Output of a DFT surrogate for materials that may not exist (not simulated directly):

At the ML-r2SCAN+rVV10 level, Sn2GeAs4 [P42/mmc, #131] shows a volume-normalized absorption cross section of a small nanosphere in water (700–1350 nm) of 3.00 μm²/μm³. According to ML-r²SCAN, Zn2InAs2 [P-3m1, #164] has a volume-normalized absorption cross section of a small nanosphere in water (700–1350 nm) of 4.65 μm²/μm³. At the ML-r²SCAN level, La5MgAl4 [P4/mmm, #123] shows a volume-normalized absorption cross section of a small nanosphere in water (700–1350 nm) of 3.73 μm²/μm³. At the ML-r²SCAN level, SrMg2Ga4Cu [P-3m1, #164] shows a volume-normalized absorption cross section of a small nanosphere in water (700–1350 nm) of 4.05 μm²/μm³. According to ML-r²SCAN, Sc4Zn12Pd3Pt3 [P3m1, #156] has a volume-normalized absorption cross section of a small nanosphere in water (700–1350 nm) of 4.28 μm²/μm³. According to ML-r²SCAN, Mg3Zr2Nb6V9Ru3 [I4/mmm] has a volume-normalized absorption cross section of a small nanosphere in water (700–1350 nm) of 3.76 μm²/μm³. According to ML-r²SCAN, CaZn3Cd4 [P4/mmm, #123] has a volume-normalized absorption cross section of a small nanosphere in water (700–1350 nm) of 2.55 μm²/μm³. According to ML-r²SCAN, Hf2Ga3Mg4 [C2/m, #12] has a volume-normalized absorption cross section of a small nanosphere in water (700–1350 nm) of 4.73 μm²/μm³. According to ML-r²SCAN, NdRh6Sn6 [Immm, #71] has a volume-normalized absorption cross section of a small nanosphere in water (700–1350 nm) of 4.61 μm²/μm³. According to ML-r²SCAN, Sr2CoP3 [Fmmm, #69] has a volume-normalized absorption cross section of a small nanosphere in water (700–1350 nm) of 6.77 μm²/μm³. At the ML-r²SCAN level, MgPtAg [Cmcm, #63] shows a volume-normalized absorption cross section of a small nanosphere in water (700–1350 nm) of 4.27 μm²/μm³. According to ML-r2SCAN+rVV10, SmSrSb [P4/nmm, #129] has a volume-normalized absorption cross section of a small nanosphere in water (700–1350 nm) of 8.7 μm²/μm³.